Crystal	Symmetry	Theory	Remark	Result
ScSe (100) contact on NdRhO₃ (100)	-	ML-r²SCAN+rVV10 with HSE06 band edges	this method failed a lab check; 4f levels left out	Ec − EF at the interface 0.9 eV
orthorhombic Sn₃S₄O₂	Pnma	ML-r2SCAN	-	predicted VBM–CBM gap 1.3 eV